Approximate values: calculated results with some random noise added.

In this work, the (5+/4+) charge transition level above the VBM for substitutional N on the O site next to a Si-on-Hf antisite in hafnium(IV) silicate (HfSiO$_4$) (No. 141) (remark: N_O–Si_Hf(+5) may not be converged; N_O–Si_Hf(+4) may not be converged) at the approximate PBE0 level is about 0.7 eV.
[approximate PBE0] The (-/2-) charge transition level above the VBM for F on O's site next to a vacancy of O in hexagonal La2O3 (P-3m1) is about 5.6 eV.
Approximate r2SCAN (3+/+) charge transition level above the VBM for substitutional Hf on the Ga site next to substitutional S on the O site in beta-gallium sesquioxide: 0.5 eV.
Approximate HSE06 predicts the (3-/4-) charge transition level above the VBM for C on O's site next to Sr on Hf's site in HfZrO4 (Pc, an ordered alloy) to be 3.8 eV.
The approximate HSE06 (5+/4+) charge transition level above the VBM for N on O's site next to Si on Hf's site in monoclinic HfO2 (P21/c) (remark: N_O–Si_Hf(+5) can rearrange into a lower defect; N_O–Si_Hf(+4) has rearranged away from the named sites) is 0.33 eV.
For the (+/-) charge transition level above the VBM of O on N's site in BN (F-43m), approximate PBE0 yields about 5.3 eV.
If you need the (0/-) charge transition level above the VBM for substitutional As on the N site next to substitutional Mg on the Ga site in wurtzite gallium mononitride (remark: As_N–Mg_Ga can rearrange into a lower defect), approximate HSE06 gives 1.4 eV.
